Machine-learning estimates, not calculations

TiN(001) on WSi2(101) (molybdenum disilicide structure) by estimated r²SCAN+rVV10 (remark: this method has passed no lab check, and failed one on pairs that react) -> work of separation 1.82 J/m²
Fd-3m YNi2(100) on Fm-3m YSe(100) by estimated r²SCAN+rVV10 -> work of separation 1.66 J/m²